{"compound": "GaIrO₆Sr", "space_group": "P312, No. 149", "system": "(112̄2) facet", "method": "ML-r²SCAN", "work function [eV]": 5.92}
{"compound": "CGeHf₃", "space_group": "Pm3̄m, No. 221", "system": "(3 1 0) facet", "method": "ML-r2SCAN+rVV10", "work function [eV]": 3.63}
{"compound": "Ba2TaS4", "space_group": "P21/m", "system": "(001) surface", "method": "ML-r2SCAN+rVV10", "work function [eV]": 2.33}
{"compound": "NiPt2Sn3", "space_group": "P63/mmc", "system": "(0001) surface", "method": "ML-r²SCAN", "work function [eV]": 4.34}
{"compound": "Mo₂N", "space_group": "I4₁/amd, No. 141", "system": "(1 0 0) facet", "method": "ML-r²SCAN", "work function [eV]": 3.90}
{"compound": "FeSi₂", "space_group": "C2/m, No. 12", "system": "(0 0 1) facet", "method": "ML-r²SCAN", "work function [eV]": 4.86}
{"compound": "Cu₃Sn", "space_group": "Pmmn, No. 59", "system": "(1 0 0) facet", "method": "ML-RPBE", "work function [eV]": 4.48}
{"compound": "La3RhS2", "space_group": "P-421m", "system": "(101) surface", "method": "ML-r²SCAN", "work function [eV]": 2.63}
{"compound": "CoI₂Ti₃", "space_group": "P4/mmm, No. 123", "system": "(1 1 1) facet", "method": "ML-r²SCAN", "work function [eV]": 3.69}
{"compound": "BrGa₂O₂Ta", "space_group": "C2/m, No. 12", "system": "(0 1 0) facet", "method": "ML-r²SCAN", "work function [eV]": 4.28}
{"compound": "Ag₂Al₃Pr", "space_group": "P6/mmm, No. 191", "system": "(213̄1) facet", "method": "ML-r²SCAN", "work function [eV]": 4.03}
{"compound": "AgIrSr₃", "space_group": "C2/m, No. 12", "system": "(2 0 1̄) facet", "method": "ML-GGA-PBEsol", "work function [eV]": 2.66}
{"compound": "Tl3S2", "space_group": "P21/m", "system": "(20-1) surface", "method": "ML-r²SCAN", "work function [eV]": 3.97}
{"compound": "ZrNiZn4", "space_group": "R3m", "system": "(01-12) surface", "method": "ML-r²SCAN", "work function [eV]": 4.29}
{"compound": "BaGa₃Sb₂", "space_group": "P6/mmm, No. 191", "system": "(213̄1) facet", "method": "ML-r²SCAN", "work function [eV]": 3.71}
{"compound": "Cu2SSe2", "space_group": "C2", "system": "(001) surface", "method": "ML-r2SCAN+rVV10", "work function [eV]": 5.27}
{"compound": "Ba₂Pt₂Si", "space_group": "Immm, No. 71", "system": "(1 1 4) facet", "method": "ML-r²SCAN", "work function [eV]": 2.39}
{"compound": "BMn₆W", "space_group": "P4/mmm, No. 123", "system": "(1 1 0) facet", "method": "ML-r²SCAN", "work function [eV]": 4.37}
{"compound": "AgGaO₂Sn", "space_group": "P1, No. 1", "system": "(1̄ 2 3) facet", "method": "ML-r2SCAN+rVV10", "work function [eV]": 4.29}
{"compound": "LuNi₂Si₂", "space_group": "I4/mmm, No. 139", "system": "(0 0 1) facet", "method": "ML-r²SCAN", "work function [eV]": 3.06}
{"compound": "Ag₂Co₉Hf", "space_group": "R3̄m, No. 166", "system": "(011̄5) facet", "method": "ML-r²SCAN", "work function [eV]": 4.34}
{"compound": "Au₂NiSn₄", "space_group": "C2/m, No. 12", "system": "(3 1 1̄) facet", "method": "ML-r²SCAN", "work function [eV]": 4.39}
{"compound": "Ge₇SnTe₄", "space_group": "P4/m, No. 83", "system": "(1 0 0) facet", "method": "ML-r²SCAN", "work function [eV]": 4.49}
{"compound": "GaN₈Zr₇", "space_group": "Fm3̄m, No. 225", "system": "(1 1 1) facet", "method": "ML-r²SCAN", "work function [eV]": 3.79}